Estimated by a model fitted to DFT

We ran ML-estimated r2SCAN+rVV10 on monoclinic ZrTe3 (10-1) grown on cubic LuPd (110) and found that its work of separation is 1.89 J/m².
When rhombohedral Bi (0001) grown on orthorhombic Nb2B3 (010) is calculated with ML-estimated r2SCAN+rVV10, the work of separation is 1.59 J/m².